Surrogate-model predictions

Zr-terminated ZrB<sub>2</sub>(0001) covered by Ta(110); ML-predicted r2SCAN+rVV10 (remark: this method has passed no lab check, and failed one on pairs that react); reversible work per unit area to separate the interface into two free surfaces 4.6 J/m²
film of CoSn(20-21) (P6/mmm) on MgAg(111) (Pm-3m); ML-predicted r2SCAN+rVV10; work per unit area to separate the interface into two free surfaces 1.99 J/m²
film of V<sub>5</sub>Si<sub>3</sub>(101) (I4/mcm) on Nb<sub>2</sub>O<sub>5</sub>(001) (C2/c); ML-predicted r2SCAN+rVV10 (remark: this method failed a lab check: work of separation); work per unit area to separate the interface into two free surfaces 2.3 J/m²
R-3m LaCuO2(01-12) on I-42d CuPN2(110); ML-predicted r2SCAN+rVV10; work per unit area to separate the interface into two free surfaces 1.63 J/m²
film of Co<sub>2</sub>MnSi(111) (Fm-3m) on PaN(111) (Fm-3m); ML-predicted r2SCAN+rVV10; work per unit area to separate the interface into two free surfaces 4.73 J/m²
film of ZrO<sub>2</sub>(100) (P4<sub>2</sub>/nmc) on PtS(101) (P4<sub>2</sub>/mmc); ML-predicted r2SCAN+rVV10; work per unit area to separate the interface into two free surfaces 0.76 J/m²
BeO(10−10) covered by CuZn(110); ML-predicted r2SCAN+rVV10 (remark: this method failed a lab check: a work of adhesion's change between two substrates); reversible work per unit area to separate the interface into two free surfaces 0.66 J/m²
Fm-3m HfN(100) on Pna21 ZnSiN2(100); ML-predicted r2SCAN+rVV10 (remark: this method failed a lab check: work of separation); work per unit area to separate the interface into two free surfaces 2.44 J/m²
Ru(0001) on MgWO4(−111) (wolframite structure); ML-predicted r2SCAN+rVV10 (remark: this method failed a lab check: a work of adhesion's change between two substrates); reversible work per unit area to separate the interface into two free surfaces 1.28 J/m²
film of Zr<sub>5</sub>Ge<sub>3</sub>(10-10) (P6<sub>3</sub>/mcm) on AlInP<sub>2</sub>(001) (P-4m2) [zincblende (100)]; ML-predicted r2SCAN+rVV10 (remark: this method failed a lab check: work of separation); work per unit area to separate the interface into two free surfaces 2.6 J/m²
film of YPd<sub>3</sub>(100) (Pm-3m) on SrSnO<sub>3</sub>(010) (Pnma); ML-predicted r2SCAN+rVV10 (remark: this method failed a lab check: work of separation); work per unit area to separate the interface into two free surfaces 3.65 J/m²
film of ScSi(001) (Cmcm) on Ti<sub>3</sub>Ge(110) (I-4); ML-predicted r2SCAN+rVV10; work per unit area to separate the interface into two free surfaces 2.44 J/m²
film of LaMg(100) (Pm-3m) on CoAl(111) (Pm-3m); ML-predicted r2SCAN+rVV10; work per unit area to separate the interface into two free surfaces 3.45 J/m²
film of OsSb<sub>2</sub>(010) (Pnnm) on ScAl<sub>3</sub>C<sub>3</sub>(10-12) (P6<sub>3</sub>/mmc); ML-predicted r2SCAN+rVV10; work per unit area to separate the interface into two free surfaces 1.78 J/m²
P63/mmc Cr2AlC(0001) on P63/mmc MgMoN2(0001); ML-predicted r2SCAN+rVV10 (remark: this method failed a lab check: work of separation); work per unit area to separate the interface into two free surfaces 2.43 J/m²
film of NiSi<sub>2</sub>(110) (Fm-3m) on NbIr<sub>3</sub>(100) (Pm-3m); ML-predicted r2SCAN+rVV10; work per unit area to separate the interface into two free surfaces 4.56 J/m²